Estimates, from a fitted model

# ML-estimated band gap [eV]; ML-estimated Debye temperature [K]; ML-estimated static dielectric constant
TeH4C0.5B1.5I3 | 2.3 127 5.4
KSi2Se4 | 2.7 173 8.8
Rb2Pb0.02Ca2.98P4O14 | 6.6 410 7.4
SnCl1.7F0.3 | 3.9 158 23.3
INa5O6 | 3.4 431 8.0
BeTe0.8S0.2 | 2.8 361 8.1
Al2Eu3Na3H15 | 2.3 365 9.0
Ga1.98Al0.02Se3 | 2.2 241 10.5